Output of a DFT surrogate for real and hypothetical materials (not calculations)

Crystal & Symmetry & Theory & Result \\
\hline
YbCrCl₅ & C2/c & ML-r2SCAN+U & figure of merit ρλ along the optimal transport axis 78 ×10⁻¹⁶ Ω m² \\
Ta2Rh2Au & P4/mbm & ML-r²SCAN & position of the lowest plasmon resonance 12.9 eV \\